Machine-learning estimates, not calculations

Formula; Symmetry; System; Method; Remark; Result
ceria (CeO2); Fm-3m; Fe on Ce's site next to Se on O's site; estimated HSE06; -; pair binding energy for Fe_{Ce}[0] + Se_{O}[6+] ⇌ (Fe_{Ce}–Se_{O})[6+] (positive means attraction) 1.59 eV
alpha-quartz SiO₂; -; complex of F on the O site and Y on the Si site; estimated HSE06; shallow levels aren't counted; (2-/0) defect level above the top of the valence band 6.52 eV
4H-SiC; -; complex of F on the C site and Cu in an interstitial position; estimated HSE06; -; pair binding energy for n-type limit, EF = Ec (positive means attraction) 2.03 eV
CuAu-I ordered In₀.₅Ga₀.₅As; P-4m2; complex of Zn on the Ga site and Zr on the Ga site, atomically ordered alloy; ML-predicted HSE06; -; pair binding energy for Zn_{Ga}[-] + Zr_{Ga}[+] ⇌ (Zn_{Ga}–Zr_{Ga})[0] (positive means attraction) 0.29 eV
TiC; Fm-3m; Pd migration by the vacancy mechanism, rock-salt, on C's site, paired with a vacancy of C; ML-r²SCAN; -; migration barrier 4.54 eV
diamond cubic Si; -; complex of Cl in an interstitial position and Mn in an interstitial position; ML-estimated HSE06; shallow levels aren't counted; (0/+) defect level above the top of the valence band 0.75 eV
β-Ga2O3; C2/m; interstitial Cr next to interstitial O; ML-predicted HSE06; shallow levels aren't counted; (+/2+) defect level below the bottom of the conduction band 2.17 eV
α-Al2O3; R-3c; vacancy of Al next to a vacancy of Al; estimated HSE06; shallow levels aren't counted; (-/0) defect level above the top of the valence band 1.6 eV
rock-salt MgO; -; complex of Ga on the Mg site and N in an interstitial position; estimated HSE06; -; pair binding energy for neutral defects (positive means attraction) 3.63 eV
zinc-blende GaAs; F-43m; complex of N on the As site and Na on the Ga site; ML-HSE06; shallow levels aren't counted; (2-/-) defect level above the top of the valence band 0.33 eV
bixbyite In₂O₃; -; complex of the O vacancy and Fe in an interstitial position; ML-HSE06; shallow levels aren't counted; (+/2+) defect level above the top of the valence band 2.39 eV
monoclinic HfO₂; P2₁/c; complex of the Hf vacancy and Ni in an interstitial position; ML-HSE06; -; pair binding energy for V_{Hf}[4-] + Niᵢ[+] ⇌ (V_{Hf}–Niᵢ)[3-] (positive means attraction) 3.35 eV